# Estimates from a network trained on simulations for real and hypothetical materials (not simulated directly)

crystalline Cr3V/a-Al2O3 interface
functional: ML-r2SCAN meta-GGA
remark: a learned potential made the glass
W_sep (unrelaxed): 3.17 J/m²

SrSiF (R-3m), T/K = 300
functional: ML-r2SCAN meta-GGA
lattice thermal conductivity without isotope scattering: 8.3 W m-1 K-1